These calculated values have been blurred a little, so none is exact

{"compound": "β-Ga2O3", "system": "complex of substitutional S on the O sublattice and Si in place of one Ga atom", "method": "approximate HSE06", "remark": "S_O–Si_Ga(+5) has rearranged away from the named sites; S_O–Si_Ga(+5) may not be converged; the host may rearrange around S_O–Si_Ga(+5)", "position of the +5/+3 level above the VBM [eV]": 1.18}
{"compound": "monoclinic HfO2", "system": "F on O's site next to Nb on Hf's site", "method": "approximate HSE06", "location of ε(+2/+1) above the valence band edge [eV]": 3.14}
{"compound": "corundum (Al2O3)", "system": "complex of N substituting for O and Zr at an Al site", "method": "approximate HSE06", "position of the +1/0 level above the VBM [eV]": 1.87}